According to ML-DFT-r2SCAN, the In–Se antisite pair in triclinic InGa₃Se₅ (P1) (charge: 0) has an energy cost of swapping two nearby atoms of 3.37 eV.